At the ML model of a dielectric-dependent hybrid+SOC level, β-Al1.25In0.25Ga0.5O3/β-Al0.25In0.5Ga1.25O3 (substrate: β-Ga2O3(−201)) (remark: this method failed a lab check) shows a valence band offset (first layer relative to the second layer) of -0.5 eV.
At the ML model of a dielectric-dependent hybrid+SOC level, Na0.5Ag0.5TaO3/La0.5Bi0.5In0.5Y0.5O3 (substrate: Ba0.5Sr0.5HfO3(001)) (remark: this method failed a lab check) shows a valence band offset (first layer relative to the second layer) of -0.2 eV.
At the ML model of a dielectric-dependent hybrid+SOC level, strontium stannate/K0.5Ag0.5TaO3 (substrate: KTaO3(001)) (remark: this method failed a lab check) shows a valence band offset (first layer relative to the second layer) of -0.8 eV.
At the ML model of a dielectric-dependent hybrid+SOC level, strontium hafnate/lead zirconate (substrate: NdScO3(001)) (remark: this method failed a lab check) shows a valence band offset (first layer relative to the second layer) of -1.3 eV.
At the ML model of a dielectric-dependent hybrid+SOC level, β-Al0.5In0.25Ga1.25O3/β-(Al0.625Ga0.375)2O3 (substrate: β-Al0.75Ga1.25O3(−201)) (remark: this method failed a lab check) shows a valence band offset (first layer relative to the second layer) of 0.5 eV.
At the ML model of a dielectric-dependent hybrid+SOC level, β-Al0.5In0.25Ga1.25O3/β-(Al0.75Ga0.25)2O3 (substrate: β-Ga2O3(010)) (remark: this method failed a lab check) shows a valence band offset (first layer relative to the second layer) of 0.2 eV.
According to an ML model of a dielectric-dependent hybrid+SOC, K0.5Ag0.5Ta0.5Nb0.5O3/strontium hafnate (substrate: SrTiO3(001)) (remark: this method failed a lab check) has a valence band offset (first layer relative to the second layer) of 0.7 eV.
According to an ML model of a dielectric-dependent hybrid+SOC, silver niobate/BaSn0.25Ge0.75O3 (substrate: AgTa0.25Sb0.75O3(001)) (remark: this method failed a lab check) has a valence band offset (first layer relative to the second layer) of 0.6 eV.
According to an ML model of a dielectric-dependent hybrid+SOC, K0.5Ag0.5TaO3/La0.5Y0.5ScO3 (substrate: PrScO3(001)) (remark: this method failed a lab check) has a valence band offset (first layer relative to the second layer) of 0.3 eV.
At the ML model of a dielectric-dependent hybrid+SOC level, β-Al0.5In0.5GaO3/β-Al1.25In0.5Ga0.25O3 (substrate: β-Al1.25In0.25Ga0.5O3(010)) (remark: this method failed a lab check) shows a valence band offset (first layer relative to the second layer) of 0.4 eV.
According to an ML model of a dielectric-dependent hybrid+SOC, SrHf0.5Ti0.5O3/lead hafnate (substrate: PbSnO3(001)) (remark: this method failed a lab check) has a valence band offset (first layer relative to the second layer) of -1.0 eV.
According to an ML model of a dielectric-dependent hybrid+SOC, SrHfO3/BaSnO3 on K0.5Ag0.5NbO3(001) (remark: this method failed a lab check) has a valence band offset (first layer relative to the second layer) of 0.2 eV.